Estimates for ideal, clean interfaces

Formula & Theory & Interface separation energy [J/m²] \\
\hline
I41md NbAs(001) on P-3m1 Sc2C(0001) & ML-estimated r²SCAN+rVV10 & 3.1 \\
I4/mmm Y2BiO2(103) on P4/mmm TaRu(101) & ML-estimated r²SCAN+rVV10 & 2.53 \\